Approximate values from a learned model for materials that may not exist (not simulated directly).

interface of β-Al0.5In0.25Ga1.25O3 with β-Al1.25In0.25Ga0.5O3, strained to β-Al1.5Ga0.5O3 (001) by an ML model of a dielectric-dependent hybrid with spin–orbit coupling (remark: this method failed a lab check) => conduction band step from β-Al0.5In0.25Ga1.25O3 to β-Al1.25In0.25Ga0.5O3 0.52 eV
interface of GaAs0.875P0.125 with Al0.5625Ga0.4375As0.75P0.25, strained to ZnSe (110) by ML-HSE06 with spin–orbit coupling (remark: this method failed a lab check) => conduction band step from GaAs0.875P0.125 to Al0.5625Ga0.4375As0.75P0.25 0.19 eV
ThGa5As (Pnma), (103) surface by ML-r²SCAN+rVV10 => surface energy σ 0.97 J m⁻²
Ag3PSe3O (Cm, monoclinic), native Ag interstitial by ML-DD-RSH-CAM (remark: further charges may be stable) => (1+/0) thermodynamic transition level above the valence band edge 1.78 eV
Li (110) bonded to YSi (111) by ML-r²SCAN+rVV10 (remark: this method failed a lab check) => work of separation 1.46 J m⁻²
UMo23As48 (C222), (010) surface by ML-r²SCAN => valence band maximum below the vacuum level 4.79 eV
Sr4N2IF (R-3m, rhombohedral) by ML-r²SCAN => formation energy per atom -1.69 eV atom⁻¹
Mn12Ge5(021) slab (C2/m, monoclinic) by ML-r²SCAN => *CO adsorption energy ΔE from r2SCAN -1.81 eV
Sc5Ir4Ga10(110) slab (P4/mbm, tetragonal) by ML-BEEF-vdW, on RPBE's structures => energy of adsorption E_ad of hydrogen at the BEEF-vdW level -0.62 eV
interface of In0.5Al0.5As with In0.625Al0.375As, strained to Al0.4375Ga0.5625Sb (001) by ML-HSE06 with spin–orbit coupling (remark: this method failed a lab check) => valence band step from In0.625Al0.375As to In0.5Al0.5As -0.04 eV
crystalline MoTiN2 on an a-ZrO2 substrate, with 4.5 interfacial O atoms per nm² by ML-r²SCAN (remark: a learned potential made the glass) => rigid work of separation 4.44 J m⁻²
amorphous Te57La22B12Zr9 oxynitride with 50% N by ML-r²SCAN+rVV10 (remark: a learned potential made the glass) => material density 5.31 g/cc